Compound  Space group  System  Theory  Remark  Result
Au3 Gd3 Pb4  I$\bar{4}$3d, cubic  neutral gold vacancy, Au-rich conditions  ML-r²SCAN  -  formation energy E$_{f}$ 1.0 eV
S6 Sb1 Sc1 Sn1 Sr1  Pc, monoclinic  -  ML-HSEsol  -  static relative permittivity 27
Rh1 Si1 Zr4  P4/mcc, tetragonal  (112) facet  ML-r²SCAN  -  electron work function 3.5 eV
TiN(100)/Si(110), fit 4  -  -  ML-r²SCAN+rVV10  this method failed a lab check  work of interfacial separation 1.4 J/m^2
Co1 Pt1 Zn2  I4/mmm, tetragonal  -  ML-r²SCAN  -  B$_{0}$ 167 GPa
Zn$_{x}$Cd$_{1-x}$S (x = 0.5625)–Zn$_{0.5}$Mg$_{0.5}$S$_{0.875}$Se$_{0.125}$ heterointerface, strained to MgS$_{0.6875}$Se$_{0.3125}$ (001)  -  -  ML-HSE06 + SOC  this method failed a lab check  E$_{c}$(Zn$_{0.5}$Mg$_{0.5}$S$_{0.875}$Se$_{0.125}$) - E$_{c}$(Zn$_{0.5625}$Cd$_{0.4375}$S) 0.7 eV
Ba1 O6 V2  Pnma, orthorhombic  neutral vanadium vacancy, V-rich conditions  ML-r²SCAN  -  formation energy E$_{f}$ 11.0 eV
YTa3O9  Pnma  -  ML-GW (G0W0 from HSE06)  -  predicted E$_{gap}$ 5.2 eV
4H-SiC–a-Sc$_{2}$Si$_{2}$O$_{7}$ interface  -  -  ML-r²SCAN with hybrid band edges  a learned potential made the glass; this method failed a lab check  conduction band offset (Sc$_{2}$Si$_{2}$O$_{7}$ minus 4H-SiC) 1.7 eV
Ag1 S2 Y1  Pnma, orthorhombic  fluorine substitutional on sulfur  ML-DD-RSH-CAM  further charges may be stable  charge-state transition level (+1/0) referenced to the VBM 2.8 eV
As4 Ba2 Sn1  I$\bar{4}$2d, tetragonal  selenium substitutional on arsenic  ML-r²SCAN with HSE06 band edges  further charges may be stable  charge-state transition level (+1/0) referenced to the VBM 0.8 eV
Br6 Cs2 Li1 Yb1  C2/m, monoclinic  -  ML-r²SCAN+rVV10  -  hole mass 2.7 m₀
Mg1 P4 Zr3  P6$_{3}$/mmc, hexagonal  -  ML-r²SCAN  -  electron-phonon resistivity at 300 K 50 uOhm cm
La2Al2Ge2H2Ir3  P4/nmm  -  ML-r²SCAN  -  predicted E$_{gap}$ 0.0 eV
Sn5 Sr1 Te6  C2/m, monoclinic  -  ML-r²SCAN+rVV10  -  conduction-band effective mass 0.17 m₀
a-HfO$_{2}$ with a PbW overlayer  -  -  ML-r²SCAN  a learned potential made the glass; this method failed a lab check  effective work function of the metal on the dielectric 4.2 eV
Ta10Al30Cu20Sb6Ir9  Cmmm  -  ML-r²SCAN  -  B$_{0}$ 149 GPa
amorphous silicon zirconium aluminum calcium oxynitride (Zr/(Si+Zr+Al+Ca) = 0.12, Al/(Si+Zr+Al+Ca) = 0.05, Ca/(Si+Zr+Al+Ca) = 0.03, N/(N+O) = 0.45)  -  -  ML-r²SCAN+rVV10  a learned potential made the glass  formation energy per atom (E$_{form}$) -2.1 eV per atom
In(101) on SnO(001) (litharge structure)  -  -  ML-r²SCAN+rVV10 with HSE06 band edges  -  n-type Schottky barrier -0.4 eV
Cs2HgTiO4  P21/m  -  ML-HSE06  -  predicted E$_{gap}$ 4.1 eV
FrTlTeSe4  C2/m  -  ML-r²SCAN+rVV10  -  ΔH$_{f}$ -0.5 eV per atom
Ag1 Bi3 Na2 Se6  C2/m, monoclinic  -  ML-r²SCAN  -  conduction-band effective mass 0.23 m₀
amorphous Hf$_{0.78}$Si$_{0.14}$Zr$_{0.08}$O$_{2}$  -  -  ML-r²SCAN+rVV10  a learned potential made the glass  formation energy per atom (E$_{form}$) -3.6 eV per atom
amorphous La62Si34B4 oxynitride with 34% N  -  -  ML-r²SCAN+rVV10  a learned potential made the glass  Young's modulus of elasticity 84 GPa